Machine-learning estimates for materials that may not exist.

[ML-r²SCAN] NiW₄VS₈ [R3m, #160], neutral Ni monovacancy (v_Ni), Ni-rich: formation energy E_f = 0.5 eV